formula & symmetry & functional & high-frequency dielectric constant ε$_{∞}$ (r2SCAN) \\
\hline
LiGaBr$_{4}$ & No. 14 & ML-r²SCAN & 3.21 \\